Output of a DFT surrogate for materials that may not exist (not calculations):

[ML-RPBE] Th9PbN8F2 (space group C2/m), (10-1) surface: adsorption energy of atomic nitrogen at the GGA-RPBE level = -1.31 eV
[ML-RPBE] Mn2FeB4 (space group Immm), (010) surface: energy of adsorption of CO (GGA-RPBE) = -1.17 eV